{"formula": "Cu₂CdSiSe₂S₂", "sg": "Fmm2, No. 42", "xc": "ML-r²SCAN", "index of refraction (n)": 2.75}
{"formula": "IrZrAu", "sg": "I4mm", "xc": "ML-r²SCAN", "bulk resistivity × electron mean free path [×10⁻¹⁶ Ω m²]": 21.1}
{"formula": "Sr3LaIrO6", "sg": "R-3c", "case": "at 300 K", "xc": "ML-r²SCAN", "volumetric heat capacity at constant volume [MJ/(m³ K)]": 2.35}
{"formula": "CaZnPt", "sg": "Imm2, No. 44", "xc": "ML-r²SCAN", "speed of longitudinal sound waves [km s⁻¹]": 3.84}